Pd₄V₆Y₅La₂Na₂ (Imm2, #44) by ML-r²SCAN → B_0 49.7 GPa
NaSbSe₂ (Fd-3m, #227), temperature: 300 by ML-r²SCAN+rVV10 → isotopically pure average lattice thermal conductivity at 300 K (r2SCAN, BTE) 1.10 W m-1 K-1